Learned estimates of DFT results for real and hypothetical materials (not calculations):

ML-DFT-r2SCAN gives the tetragonal BaCu$_{2}$Zn$_{9}$(110) surface [I4$_{1}$/amd, #141] a work function of 3.29 eV.